# Values estimated by a neural network for possibly hypothetical materials (not calculations)

When AgRhZrO4 (space group P3m1) is calculated with ML-HSE06, on the structure from r2SCAN+U, the electronic permittivity is 5.54.
We ran ML-DFT-PBEsol on the (310) facet of CsNa2AuO2 (space group Pnnm) and found that its ionization energy is 2.59 eV.
We ran ML-HSE06+SOC on In0.125Al0.875N/In0.1875Al0.8125N on AlN(0001) (remark: this method failed a lab check) and found that its hole barrier from the first layer into the second is -0.21 eV.
We ran ML-DFT-r2SCAN on the (231) facet of RuAg4 (space group I4/m) and found that its surface energy is 1.17 J/m2.
We ran ML-DFT-r2SCAN on V2Mn4Al3 (space group P-3m1) and found that its formation energy is -0.28 eV/atom.
We ran ML-DFT-r2SCAN on one vanadium and one cobalt atom with their lattice sites swapped in VCo7 (space group P-6m2) (charge: 0) and found that its energy to exchange two nearby atoms is -0.12 eV.
When YBi7V24O72 (space group C2) (at 300 K) is calculated with ML-DFT-r2SCAN, the isotopically pure lattice thermal conductivity is 0.88 W/(m K).
We ran ML-DFT-HSE06 on the (101) facet of C3HO6Tb (space group Pnma) (from the bulk band edges) (remark: 4f levels left out) and found that its ionization energy is 8.24 eV.
We ran ML-r2SCAN+U+rVV10 on the (111) facet of Ge3MoO8 (space group C2/m) and found that its ionization energy is 6.32 eV.
We ran ML-r2SCAN+rVV10 on HgSb2 (space group Pna2_1) and found that its predicted band gap is 0.53 eV.
When the InAlAs (75% In)/GaAsSb (81.25% Sb) interface, coherently strained to (001)-oriented In0.625Al0.375As is calculated with ML-HSE06+SOC (remark: this method failed a lab check), the hole barrier from the first layer into the second is -0.73 eV.
We ran ML-DFT-r2SCAN on Y11Mg9Cu4 (space group Cmmm) and found that its shear modulus is 23.7 GPa.